Estimates, from a fitted model

For each compound: ML-estimated formation enthalpy [eV atom⁻¹]; ML-estimated bulk modulus B [GPa]; ML-estimated Debye temperature [K]; ML-estimated T_m [K]; ML-estimated volume per atom [Å³/atom]
BaMgGe2Se6 | -1.00 31.9 202 1069 27.3
Zn3Se4 | -0.67 48.5 244 1245 22.8
ScVPr4O10 | -3.55 132 414 2080 14.09
ZrBr4 | -1.58 10.6 127 593 33.3
Bi2O | -0.56 70 154 810 23.1
CdKN | 0.04 52 281 1004 19.12
Cu2Na2Ge5O13 | -1.79 65 400 1395 12.48
Ce3Ca5GeO13 | -3.37 120 465 1936 14.02